| Formula | Space group | Method | Result |
|---|---|---|---|
| cubic Nb6CoRu | Pm-3 | ML-DFT-r2SCAN | electron spin polarisation at ε_F -2 % |
| rhombohedral Ag3ScSb3Se8 | R-3m | ML-DFT-r2SCAN | absorption cross section per unit volume of a small sphere in water from 700 to 1350 nm 2.28 μm²/μm³ |
| Tl2LaCeTe4 | C2/c | ML-r²SCAN+rVV10 shifted to the HSE06 gap | coefficient of direct absorption for 589 nm light 0.1 per μm |
| tetragonal ordered Sb0.5As0.5Au | I-4m2 | ML-r²SCAN+rVV10 | cohesive energy per atom with spin-orbit coupling (SOC) 3.28 eV atom⁻¹ |